Machine-learning estimates, not calculations

1. zinc-blende GaAs in F-43m, arsenic on the gallium site paired with potassium in place of one gallium atom: estimated HSE06 (remark: shallow levels aren't counted) 0/-1 level, VBM-referenced 1.01 eV
2. Y2O3 in Ia-3, vacancy-mediated As_O (V_O partner) in charge state -1, bixbyite: ML-predicted HSE06 long-range migration barrier 3.01 eV
3. HfZrO4 in Pc, Fe on Hf's site next to Si on Hf's site, an ordered alloy: ML-HSE06 binding energy (positive if they attract) (Fe_Hf(0) + Si_Hf(+1) → Fe_Hf–Si_Hf(+1)) 0.34 eV
4. rutile SnO2, B in place of one Sn atom beside an Al atom occupying a Sn site: estimated HSE06 binding energy (positive if they attract) (Al_Sn(0) + B_Sn(0) → Al_Sn–B_Sn(0)) 1 eV
5. bulk 2H-WSe2, Mo_W-C_i pair: ML-HSE06 (remark: shallow levels aren't counted) 0/-1 transition level relative to the CBM (downward) 0.03 eV
6. alpha-quartz SiO2, Sr-on-Si substitution and the Be_Si substitutional defect side by side: surrogate HSE06 (remark: shallow levels aren't counted) -3/-4 level relative to the VBM 5.09 eV
7. 4H-SiC, pair made of a P substitutional on Si and vanadium in an interstitial position: surrogate DFT-HSE06 (remark: shallow levels aren't counted) (+1/+2) CTL above the VBM 1.66 eV
8. monoclinic ZrO2 in P21/c, complex of Be substituting for Zr and a Hf atom occupying a Zr site: estimated HSE06 (remark: shallow levels aren't counted) ε(+2/+1) above the valence band maximum 0.27 eV